Estimates, from a fitted model

# ML-estimated thermal conductivity [W/(m K)]; ML-estimated atomic volume [Å³]; ML-estimated formation enthalpy [eV per atom]
Sr2Ru0.1Tc0.9O4 is 2.77 14.0 -2.67
Ca0.86Sr0.14F2 is 4.60 13.8 -4.24
Sr4EuB3O10 is 2.45 13.5 -3.21
YbZn2Bi2 is 1.92 27 -0.41
ZnIr is 89 13.8 -0.23
CrSiS3 is 2.78 19.2 -0.86
CaNa(TbS2)3 is 1.33 22 -2.24
CuEuS2 is 1.76 20 -1.48
CoSTl is 2.24 19.6 -0.31
Ho3NbSn3W3O19 is 1.80 13.1 -2.62
K6CeHo3Hg3O12 is 1.64 17.5 -2.33
B2Ce0.1395Yb0.7905 is 17.3 11.7 -0.60
Cs7NbP4 is 0.58 39 -0.59
Y1.92Sc0.08O3 is 8.5 14.8 -3.95
Sr8Sn3Ge (space group Fm-3m, no. 225) is 0.66 37 -0.65
CsBiF4 is 0.65 19.3 -2.61
LiY0.29Er0.71F4 is 3.81 11.9 -4.04
Cd0.39Ca0.61O is 4.82 13.5 -2.52
Sm2FeP5 is 2.63 18.0 -1.03
Br3.75Sb0.25 is 0.75 35 -0.21
CaZnSb2 is 1.67 26 -0.60
KSb2Au is 1.11 31 -0.31
Li3Zn2Ge2As4P is 2.80 19.6 -0.42
Ga2Sb is 29.3 23 -0.08
potassium pentadecaphosphide is 4.20 22 -0.11
CsZnInSe3 is 0.81 31 -1.02
NdCN2F is 2.44 12.7 -1.78
Zr2SnGe is 15.7 20 -0.82
Na0.96Ag0.04InSe2 is 1.06 24 -0.94
Sr2CaP2 is 2.45 29 -1.26
Si0.3In0.7As is 3.55 25 -0.23
CuCo1.11Sn0.89S4 is 2.12 18.0 -0.53